Surrogate-model predictions for materials that may not exist.

Q: What does ML-r2SCAN with HSE06 band edges give for interstitial H in ZnSiP2 (I-42d) (in the growth that favours it most) (remark: further charges may be stable)?
A: The defect formation energy at mid-gap is 1.73 eV.

Q: What does ML-r2SCAN give for non-crystalline AlSiLaON (22.2 at.% Al, 15.2 at.% Si, 3.7 at.% La, 38.3 at.% O and 20.6 at.% N) (remark: a learned potential made the glass)?
A: The formation energy per atom (ΔE_f) is -2.40 eV/atom.

Task: estimate the ML-r2SCAN result for SiO2/HfO2 (amorphous, oxide dipole layer with Pm/Sm = 75/25) (remark: a learned potential made the glass; this method failed a lab check; the HfO2 is largely crystalline).
Answer: threshold voltage shift -0.540 V

Task: estimate the ML-r2SCAN result for CsAsO3 (P-42_1c, #114) (remark: without LO-TO splitting).
Answer: highest-frequency Γ mode without LO–TO splitting 941 cm^-1

Task: estimate the ML-r2SCAN+rVV10 result for ScLa3Sb5 (P6_3/mcm, #193).
Answer: bare plasma frequency ω_pl 3.35 eV

Q: What does ML-r2SCAN+rVV10 give for Sr5Ba10S3O12 (P1, #1) (T = 300 K)?
A: The isotope-pure lattice thermal conductivity (LTC) is 1.49 W m-1 K-1.

Q: What does ML-r2SCAN give for PaMgSbO6 (P-31c, #163)?
A: The shear modulus μ is 69 GPa.

Task: estimate the ML-r2SCAN result for Ba2GaO3Br (P-3m1, #164) (T = 300 K).
Answer: isotope-pure lattice thermal conductivity (LTC) 2.08 W m-1 K-1